Cd4ErO (P6/mmm) by ML-PBEsol => resistivity ρ at 300 K 17.3 μΩ-cm
Ag5Cs3F20Rb5Tl2 (P-421m) by ML-HSE06 => estimated band-gap energy 0.00 eV
C5H4Br13Cu5N (P-1) by ML-r2SCAN+rVV10 => conduction-band effective mass 13.7 m0
CdCu2Se3SnTe (Cm), Dy-on-Cd substitution (DyCd) by ML-r2SCAN+rVV10 with HSE06 band edges (remark: further charges may be stable; 4f levels left out) => trap level Et − Ev (+/0) 0.60 eV
CrMg6Rh5 (Cmmm) by ML-r²SCAN => plasma energy 4.24 eV
(01-12) N8ReSc4Zr3 surface (R-3m) by ML-RPBE => adsorption energy of CO calculated with the RPBE functional -1.96 eV
(100) Be2GaLiO4 surface (I-42m) by ML-r²SCAN => ionisation energy 6.58 eV
BeGa2SiAs4 (I-42m), at 300 K by ML-r²SCAN => lattice thermal conductivity κ_pure of isotopically pure material 47 W/m-K
Pnma molybdenum trioxide (100)/P42/mnm nickel fluoride (110) by ML-r2SCAN+rVV10 (remark: this method failed a lab check) => work of separation per unit area 0.38 J/m2
KO4RaU (I4mm) by ML-r2SCANh => ε(0) 16.1
C49-TiSi2 deposited on F-terminated diamond (100) by ML-r2SCAN with HSE06 band edges (remark: this method failed a lab check) => n-SBH 0.71 eV
N5PSi2Zn (Cm) by ML-HSE06 with spin-orbit coupling where it matters, over all directions => conduction-band effective mass 0.58 m0
AgAu2Sc3Sn3Zr10 (P4/mmm) by ML-r²SCAN => formation energy from the elements -0.42 eV/atom
O7SbTa2 (R-3) by ML-r²SCAN => estimated band-gap energy 1.05 eV
zirconium ditelluride/1L-α-In2Se3 (tetrahedral indium down) by ML-r2SCAN+rVV10 with HSE06 band edges (remark: this method failed a lab check) => n-SBH 1.02 eV
double-layer CrCu2Te4 by ML-r2SCAN+rVV10 (remark: this method failed a lab check) => separation energy per unit area 0.394 J/m2